Estimated by a model fitted to DFT

* anatase TiO2, Fe_i migration, q=+2: ML-HSE06 migration barrier 0.91 eV